Read every value below as a machine-learned estimate of what the stated method would give, not as a calculation or measurement. Some random noise has been added.

Applied to the Cr(110)/N-ended TaN(0001) (tungsten carbide structure) stack with O at a coverage of 0.62 ML between the layers (remark: not checked against measurements), ML-r2SCAN gives the relaxed separation work (lower of the values for leaving the impurity on the film or on the substrate) as 0.9 J/m².
For S at a site normally held by Si where Au meets SiGe(001) (remark: an idealized interface), we find the ML-r2SCAN dopant segregation energy (positive if the dopant prefers the semiconductor interior to every interface site) to be about -1.6 eV.
The ML-HSE06 value of the binding energy for silicon containing interstitial Co and the vanadium-on-Si substitution as nearest neighbours (remark: all defects neutral) is about 1.12 eV.
Using ML-r2SCAN, we find that the relaxed work of adhesion for the Bi(0001)/Pd2Si(0001) (Fe2P structure) interface with a sheet density of 1.2e15 B atoms per cm² (remark: not checked against measurements) is 0.2 J/m2.
The ML-r2SCAN value of the interface segregation energy (referenced to the dopant inside the semiconductor, negative if the best interface site attracts it) for Sb substituting for Si at the buried interface of HfIr3 (relaxed from COD 1522740)-covered SiGe(110) (remark: an idealized interface) is -0.9 eV.
